Estimated by a model fitted to DFT

1. cubic Cs(110) covered by trigonal Co₂AlSi₂(011̄1): ML-estimated r2SCAN+rVV10 W_sep 0.86 J/m²
2. tetragonal MoSi₂(101) covered by tetragonal V₃B₂(110): ML-estimated r2SCAN+rVV10 W_sep 4.49 J/m²
3. cubic CdTe(100) covered by cubic MgPd(110): ML-estimated r2SCAN+rVV10 (remark: this method failed a lab check: work of separation) W_sep 1.07 J/m²
4. trigonal Ta₂C(0001) covered by cubic BaNbO₃(100): ML-estimated r2SCAN+rVV10 W_sep 2.67 J/m²
5. trigonal CaCd₂Sb₂(101̄1) covered by cubic Al(100): ML-estimated r2SCAN+rVV10 (remark: this method failed a lab check: work of separation) W_sep 0.76 J/m²
6. monoclinic HfO₂(101̄) covered by rhombohedral NaLuS₂(0001): ML-estimated r2SCAN+rVV10 W_sep 0.51 J/m²
7. hexagonal PbI₂(0001) [4H polytype] covered by cubic PaN(111): ML-estimated r2SCAN+rVV10 (remark: this method failed a lab check: work of separation) W_sep 1.06 J/m²
8. hexagonal Co(0001) covered by cubic LaH₂(111): ML-estimated r2SCAN+rVV10 W_sep 2.45 J/m²
9. tetragonal K₂MgH₄(001) covered by tetragonal ZnSiAs₂(100): ML-estimated r2SCAN+rVV10 W_sep 0.45 J/m²
10. rock salt-type LiF(110)/Ag(001) interface: ML-estimated r2SCAN+rVV10 (remark: this method failed a lab check: a work of adhesion's change between two substrates) W_sep 0.47 J/m²
11. cubic SrF₂(111) covered by cubic Ni(111): ML-estimated r2SCAN+rVV10 (remark: this method failed a lab check: work of separation) W_sep 0.6 J/m²
12. shcherbinaite-type V₂O₅(001)/Au(111) interface: ML-estimated r2SCAN+rVV10 (remark: this method failed a lab check: a work of adhesion's change between two substrates) W_sep 0.51 J/m²
13. P6/mmm NbB2(10-11) on I4/mmm MoSi2(101): ML-estimated r2SCAN+rVV10 W_sep 3.76 J/m²
14. trigonal CaCd₂Sb₂(0001) covered by tetragonal BaTe₃(101): ML-estimated r2SCAN+rVV10 W_sep 0.52 J/m²
15. C2/m Nb2Se(001) on C2/m NbAs2(20-1): ML-estimated r2SCAN+rVV10 W_sep 1.86 J/m²
16. tetragonal BaTiO₃(210) covered by tetragonal La₂O₂Te(103): ML-estimated r2SCAN+rVV10 W_sep 1.63 J/m²
17. orthorhombic perovskite-type LaScO₃(001)/Co(0001) interface: ML-estimated r2SCAN+rVV10 (remark: this method failed a lab check: a work of adhesion's change between two substrates) W_sep 1.54 J/m²
18. tetragonal CaWO₄(101) covered by tetragonal Ca₂ZnN₂(110): ML-estimated r2SCAN+rVV10 W_sep 1.1 J/m²
19. tetragonal Ta₂B(001) covered by tetragonal NbGa₃(001): ML-estimated r2SCAN+rVV10 W_sep 4.41 J/m²
20. orthorhombic BaPd(010) covered by monoclinic Hf₂Te(001): ML-estimated r2SCAN+rVV10 W_sep 0.88 J/m²
21. trigonal SrMg₂Sb₂(101̄1) covered by orthorhombic Bi₂Al₄O₉(010): ML-estimated r2SCAN+rVV10 W_sep 0.63 J/m²
22. TaN(101̄0) (P6̄m2) covered by cubic Yb(100): ML-estimated r2SCAN+rVV10 W_sep 2.37 J/m²
23. orthorhombic PtSi(101) covered by hexagonal Zr(0001): ML-estimated r2SCAN+rVV10 W_sep 4.13 J/m²
24. cubic KMgF₃(100) covered by cubic V₃Ge(110): ML-estimated r2SCAN+rVV10 (remark: this method failed a lab check: work of separation) W_sep 1.05 J/m²
25. cubic PrH₂(110) covered by tetragonal In(001): ML-estimated r2SCAN+rVV10 W_sep 1.26 J/m²
26. tetragonal Pt₂Si(101) covered by orthorhombic Pt₃Ge₂(101): ML-estimated r2SCAN+rVV10 W_sep 2.41 J/m²
27. Zn(0001) on ScPO4(100) (zircon structure): ML-estimated r2SCAN+rVV10 (remark: this method failed a lab check: a work of adhesion's change between two substrates) W_sep 0.46 J/m²
28. P63/mmc Co(10-10) on Fm-3m Co2MnGe(100): ML-estimated r2SCAN+rVV10 W_sep 4.7 J/m²
29. orthorhombic BaTiO₃(010) covered by tetragonal CuInSe₂(110): ML-estimated r2SCAN+rVV10 W_sep 1.01 J/m²
30. I4/mcm Co2B(110) on P2/c InNbO4(010): ML-estimated r2SCAN+rVV10 (remark: this method failed a lab check: work of separation) W_sep 1.91 J/m²
31. Pbcn V2C(110) on Fm-3m TiC(100): ML-estimated r2SCAN+rVV10 W_sep 3.58 J/m²
32. Y(0001) on MoSi2(101) (molybdenum disilicide structure): ML-estimated r2SCAN+rVV10 (remark: this method has passed no lab check, and failed one on pairs that react) W_sep 3.42 J/m²